{"formula": "C₃H₁₀Br₃HgAs", "sg": "P2₁/c", "xc": "ML-r2SCAN+rVV10", "hole effective mass [m₀]": 2.60}